# A fitted model's guesses for materials that may not exist

ML-r2SCAN+U run on Co5Cu2SiH2O10 (P21/c) finished: hole mass = 8 m0
ML-r²SCAN run on Nb2CrSb3O12 (I-4c2) finished: hole mass = 2.9 m0
ML-r2SCAN+U run on K4V3Ga4AsO18 (P-1) finished: hole mass = 18 m0
ML-r2SCAN+rVV10 run on LiNa2PaS4 (P2/m) finished: hole mass = 1.6 m0
ML-r²SCAN run on Bi2O5V (C2/c) finished: hole mass = 9 m0
ML-r2SCAN+rVV10 run on CClFY2 (P3m1) finished: hole mass = 4 m0
ML-r²SCAN run on Ba2CuO6W (C2/m) finished: hole mass = 4 m0
ML-r²SCAN run on Ba2IrO6Pa (Fm-3m) finished: hole mass = 1.7 m0
ML-r2SCAN+rVV10 run on CdMgP2Sr (C2/m) finished: hole mass = 0.6 m0
ML-r²SCAN run on BRbS4U (P2_1/m) finished: hole mass = 6 m0
ML-r2SCAN+U run on CuMnO8Se2 (C2/m) finished: hole mass = 5 m0
ML-r2SCAN+rVV10 run on CdH6I2N2 (C2/m) finished: hole mass = 1.3 m0
ML-r2SCAN+rVV10 run on ordered Rb0.5K0.5TlI2 (P2/m) finished: hole mass = 1.4 m0
ML-r2SCAN+rVV10 run on C6H6HgN10O2S (P-1) finished: hole mass = 7 m0
ML-r²SCAN run on BeCd3In2Mg3O10 (P-1) finished: hole mass = 2.6 m0
ML-r²SCAN run on O7P2Rb2Zn (P4_2/mnm) finished: hole mass = 5 m0
ML-r2SCAN+rVV10 run on LiRbTe3Th (P1) finished: hole mass = 1.4 m0
ML-r²SCAN run on KO2 (P2_1/c) finished: hole mass = 7 m0
ML-r²SCAN run on La2Pt2O7 (Fd-3m) finished: hole mass = 2.0 m0
ML-r²SCAN run on Dy2InPt3S12Sc (Pbcm) finished: hole mass = 1.0 m0
ML-r2SCAN+rVV10 run on GdKS4Sn (P2_1) finished: hole mass = 1.2 m0
ML-r2SCAN+U run on CrP5O15 (Pc) finished: hole mass = 12 m0
ML-r²SCAN run on Li4RuSbSe6 (P-1) finished: hole mass = 2.5 m0
ML-r2SCAN+U run on Bi6Ga23N5O41Y2 (P-1) finished: hole mass = 9 m0
ML-r2SCAN+U run on Ba2FO3Ti (P4/nmm) finished: hole mass = 7 m0
ML-r2SCAN+U run on Mo3N2O13Zn (Pmmm) finished: hole mass = 2.7 m0
ML-r2SCAN+rVV10 run on Cs6AlIn2Br15 (P21) finished: hole mass = 8 m0
ML-r2SCAN+rVV10 run on Cu2C3N6H6Br2 (P2_1/m) finished: hole mass = 7 m0
ML-r²SCAN run on Ca4S9V2 (P2_1) finished: hole mass = 4 m0
ML-r2SCAN+rVV10 run on Cs2ZnSe3 (Cmcm) finished: hole mass = 1.4 m0
ML-r2SCAN+rVV10 run on CdSbTl (Pnma) finished: hole mass = 0.29 m0
ML-r2SCAN+U run on CuNiO16Zn14 (P4/mmm) finished: hole mass = 1.7 m0